formula & theory & interfacial energy γ [J/m^2] \\
\hline
Nb$_6$C$_5$/AlGaAs$_2$ (110) interface & ML-r2SCAN meta-GGA & 1.2 \\
Ni on GaAs(001) & ML-r2SCAN meta-GGA & 0.9 \\
ZrZn/4H-SiC (000$\bar{1}$) interface & ML-r2SCAN meta-GGA & 1.6 \\
HfRu/BeTe (110) interface & ML-r2SCAN meta-GGA & 1.1 \\
Fe$_3$Ge/CdTe (110) interface & ML-r2SCAN meta-GGA & 2.1 \\
VP$_4$/Si (111) interface, with Pt segregated at the interface & ML-r2SCAN meta-GGA & 0.4 \\
Ni5Ga3 on Cd2SeTe(001) & ML-r2SCAN meta-GGA & 1.0 \\
RuAl/6H-SiC (0001) interface & ML-r2SCAN meta-GGA & 2.0 \\
LaIr$_2$/AlGaN$_2$ (000$\bar{1}$) interface & ML-r2SCAN meta-GGA & 1.5 \\
TaRu/O-terminated diamond (100) interface & ML-r2SCAN meta-GGA & -3.5 \\
PdCu$_3$/ZnO (000$\bar{1}$) interface & ML-r2SCAN meta-GGA & 1.4 \\
TiZn$_3$/AlGaN$_2$ (0001) interface & ML-r2SCAN meta-GGA & 0.1 \\
GdB$_2$/6H-SiC (000$\bar{1}$) interface & ML-r2SCAN meta-GGA & 1.5 \\
Ti$_3$AlC$_2$/ZnSe (001) interface & ML-r2SCAN meta-GGA & -1.3 \\
PdSb$_2$/Si (111) interface & ML-r2SCAN meta-GGA & 0.6 \\
HfSn/AlGaN$_2$ (000$\bar{1}$) interface & ML-r2SCAN meta-GGA & -0.2 \\
Sc$_3$In/ZnS (001) interface & ML-r2SCAN meta-GGA & -2.0 \\
PtSn$_4$/6H-SiC (000$\bar{1}$) interface & ML-r2SCAN meta-GGA & 1.6 \\
TaSi$_2$/SiGe (110) interface & ML-r2SCAN meta-GGA & 1.6 \\
Rh$_3$Te$_2$/GaSb (100) interface & ML-r2SCAN meta-GGA & 0.2 \\
NbO/ZnO (0001) interface & ML-r2SCAN meta-GGA & -3.2 \\
Pt$_5$Ga$_3$/c-BN (110) interface & ML-r2SCAN meta-GGA & 3.6 \\
Cr$_3$Si/AlP (110) interface & ML-r2SCAN meta-GGA & 2.1 \\
CuGa$_2$/F-terminated diamond (111) interface & ML-r2SCAN meta-GGA & -4.8 \\